Compound  Method  Remark  Work of separation [J/m²]
tetragonal CdSnAs2(100)/cubic CoAl2O4(100) interface  ML-r²SCAN+rVV10  this method failed a lab check  1.39
cubic Ag(110)/orthorhombic AlTaO4(010) interface  ML-r²SCAN+rVV10  this method failed a lab check  0.86
cubic Nb3Pt(111)/tetragonal CuInS2(101) interface  ML-r²SCAN+rVV10  this method failed a lab check  3.10
cubic Rh(100)/orthorhombic SiS2(110) interface  ML-r²SCAN+rVV10  this method failed a lab check  1.58
cubic CsF(110)/tetragonal HfSiS(001) interface  ML-r²SCAN+rVV10  this method failed a lab check  0.27
monoclinic Ga2O3(100)/monoclinic As2Se3(010) interface  ML-r²SCAN+rVV10  this method failed a lab check  0.36
hexagonal YSi2(10-11)/cubic CdTe(110) interface  ML-r²SCAN+rVV10  this method failed a lab check  0.54
tetragonal SrAu2O4(100)/trigonal La2O3(0001) interface, fit 2  ML-r²SCAN+rVV10  this method failed a lab check  1.57